MgZrPt (P6̄2m) by ML-r²SCAN -> modulus of rigidity 34.1 GPa
Ba₃NiScSiO₄ (P4/nmm) by ML-r²SCAN+rVV10 -> modulus of rigidity 40.8 GPa